Estimated by a model fitted to DFT

According to ML-predicted r²SCAN+rVV10, I4/mmm TiAl3(101) on I4/mcm Hf2Si(211) has a work of separation W_sep of 3.37 J/m^2.

At the ML-predicted r²SCAN+rVV10 level, the face-centered cubic Pb(110)/tetragonal ZnCN2(110) interface (remark: this method failed a lab check: work of separation) shows a work of separation W_sep of 0.43 J/m^2.

According to ML-predicted r²SCAN+rVV10, the face-centered cubic Au(110)/tetragonal SrHCl(001) interface (remark: this method failed a lab check: work of separation) has a work of separation W_sep of 0.48 J/m^2.

According to ML-predicted r²SCAN+rVV10, the B2 SmRh(111)/trigonal SrMg2Bi2(0001) interface (remark: this method failed a lab check: work of separation) has a work of separation W_sep of 2.11 J/m^2.

According to ML-predicted r²SCAN+rVV10, the B1 MgO(100)/trigonal Li2CeP2(10-11) interface has a work of separation W_sep of 0.52 J/m^2.

According to ML-predicted r²SCAN+rVV10, the WC-type ZrTe(11-20)/TiSi2(021) [Cmcm] interface has a work of separation W_sep of 1.63 J/m^2.

At the ML-predicted r²SCAN+rVV10 level, F-43m GaAs(111)B on I4/mmm CaO2(001) shows a work of separation W_sep of 1.1 J/m^2.

At the ML-predicted r²SCAN+rVV10 level, the tetragonal TaRu(101)/cubic GaN(110) interface (remark: this method failed a lab check: work of separation) shows a work of separation W_sep of 4.68 J/m^2.

According to ML-predicted r²SCAN+rVV10, R-3m CuAlO2(01-12) on F-43m InP(100) has a work of separation W_sep of 0.81 J/m^2.

At the ML-predicted r²SCAN+rVV10 level, Pt(111) on ZrC(001) (rock salt structure) (remark: this method has passed no lab check, and failed one on pairs that react) shows a work of separation W_sep of 3.39 J/m^2.

According to ML-predicted r²SCAN+rVV10, the cubic La(100)/Co2Si-type Ni2Ge(001) interface has a work of separation W_sep of 3.53 J/m^2.

At the ML-predicted r²SCAN+rVV10 level, the cubic LaMg(110)/orthorhombic Sr2Sn(100) interface (remark: this method failed a lab check: work of separation) shows a work of separation W_sep of 0.96 J/m^2.

According to ML-predicted r²SCAN+rVV10, the A15 W(110)/cubic SrPd2(111) interface has a work of separation W_sep of 2.68 J/m^2.

At the ML-predicted r²SCAN+rVV10 level, the monoclinic Ir4Si5(100)/hexagonal PdTe(0001) interface shows a work of separation W_sep of 2.25 J/m^2.

At the ML-predicted r²SCAN+rVV10 level, I4/mmm Bi2O2Se(101) on P63mc ZnS(10-10) shows a work of separation W_sep of 0.62 J/m^2.

According to ML-predicted r²SCAN+rVV10, the cubic LaAlO3(110)/orthorhombic perovskite NdRhO3(100) interface has a work of separation W_sep of 3.24 J/m^2.

According to ML-predicted r²SCAN+rVV10, the cubic Laves phase YRh2(110)/cubic VH2(110) interface has a work of separation W_sep of 3.49 J/m^2.

According to ML-predicted r²SCAN+rVV10, the delafossite PtCoO2(01-12)/cubic CoSi2(110) interface has a work of separation W_sep of 2.72 J/m^2.

According to ML-predicted r²SCAN+rVV10, the cubic HfRu(100)/tetragonal ScVO4(101) interface (remark: this method failed a lab check: work of separation) has a work of separation W_sep of 3.36 J/m^2.

According to ML-predicted r²SCAN+rVV10, Zr(0001) on Ni2B(101) (CuAl2 structure) (remark: this method has passed no lab check, and failed one on pairs that react) has a work of separation W_sep of 4.71 J/m^2.

According to ML-predicted r²SCAN+rVV10, Au(001) on Al-terminated LiAlO2(101) (γ-LiAlO2 structure) (remark: this method failed a lab check: a work of adhesion's change between two substrates) has a work of separation W_sep of 0.94 J/m^2.

According to ML-predicted r²SCAN+rVV10, the cubic CoAl(110)/cubic CaF2(111) interface (remark: this method failed a lab check: work of separation) has a work of separation W_sep of 0.38 J/m^2.

At the ML-predicted r²SCAN+rVV10 level, the cubic CuCl(100)/TiO2(112) [I41/amd] interface shows a work of separation W_sep of 0.81 J/m^2.

According to ML-predicted r²SCAN+rVV10, the tetragonal InBi(001)/SiO2(001) [P41212] interface (remark: this method failed a lab check: work of separation) has a work of separation W_sep of 0.86 J/m^2.

At the ML-predicted r²SCAN+rVV10 level, the hexagonal WB2(0001)/tetragonal Ba2CaWO6(101) interface (remark: this method failed a lab check: work of separation) shows a work of separation W_sep of 0.89 J/m^2.

At the ML-predicted r²SCAN+rVV10 level, Ba(110) on LiTaO3(11−20) (lithium niobate structure) (remark: this method failed a lab check: a work of adhesion's change between two substrates) shows a work of separation W_sep of 1.36 J/m^2.

At the ML-predicted r²SCAN+rVV10 level, the cubic LaSe(100)/tetragonal Ba2CaWO6(110) interface (remark: this method failed a lab check: work of separation) shows a work of separation W_sep of 1.73 J/m^2.

According to ML-predicted r²SCAN+rVV10, the orthorhombic HfTe5(010)/hexagonal Zr5Ge3(0001) interface has a work of separation W_sep of 1.86 J/m^2.

At the ML-predicted r²SCAN+rVV10 level, the tetragonal Pt2Si(101)/tetragonal MnF2(100) interface (remark: this method failed a lab check: work of separation) shows a work of separation W_sep of 0.43 J/m^2.

According to ML-predicted r²SCAN+rVV10, the orthorhombic Ca2SnO4(010)/M'-type GdTaO4(001) interface has a work of separation W_sep of 1.58 J/m^2.

According to ML-predicted r²SCAN+rVV10, the tetragonal LaOF(001)/tetragonal PbClF(001) interface has a work of separation W_sep of 0.95 J/m^2.

At the ML-predicted r²SCAN+rVV10 level, the cubic La2O3(110)/rutile-type CoF2(100) interface shows a work of separation W_sep of 1.26 J/m^2.